| Formula | Symmetry | System | Functional | Remark | Result |
|---|---|---|---|---|---|
| Sr8La8Al15WO48 | P-1 | - | ML-r2SCAN0 | - | net magnetization 0.014 μ_B/atom |
| BaZnOSe | P6_3mc | temp. 300 K | ML-r2SCAN+rVV10 | - | median τ_ph (heat carriers) 10.0 ps |
| strontium mononitride | C2/m | - | ML-r²SCAN | - | electron polaron effective mass 1.30 m0 |
| Sc4AuSiN | Cmcm | - | ML-r²SCAN | - | lowest plasmon energy 13.6 eV |
| C5H8MgNO4 | P1 | - | ML-r2SCAN and r2SCAN+rVV10 | - | sub-bandgap reflectance 0.0484 |
| Zn2Ni2Rh3B4 | Fmmm | - | ML-r²SCAN | - | interband imaginary permittivity ε″ at 0.5 eV 47 |
| ZrCo3In9 | C2/m | - | ML-r²SCAN | - | D(E_F) 0.419 per eV per atom |
| BaO2(110) covered by SnSe(100) [Pnma] | - | - | ML-r2SCAN+rVV10 | - | dipole-induced potential shift at the interface 1.22 eV |
| CaLa2InN | P4/mmm | - | ML-r2SCAN+rVV10 | - | R(550 nm) 46.9 % |
| Gd12SiC2N6O3 | P3 | - | ML-r²SCAN | - | K/μ 1.53 |
| FeTiRuO6 | P-31c | - | ML-r2SCAN+U and HSE06 | - | n 2.81 |
| potassium tetrafluoroargentate | I4/mcm | - | ML-r²SCAN | - | ab-plane hole mass 6.1 m0 |
| NiAgB4Mo4Pt6 | Pm | - | ML-r²SCAN | probably metallic, and in good metals electrons carry most of the heat | κ_ph,min 1.04 W/m-K |
| Rb2CdC3 | Cmce | temp. 300 K | ML-r2SCAN+U | - | frequency below which phonons contribute 90% of κ_L 128 1/cm |
| CaYbEu2Be2Bi6 | Pmmm | - | ML-r2SCAN+rVV10 | - | smallest principal Drude plasma energy ħω_p 0.82 eV |
| ZnInBTeSe3 | P1 | - | ML-r2SCAN+rVV10 and r2SCAN | - | Froehlich coupling parameter of the electron polaron 0.44 |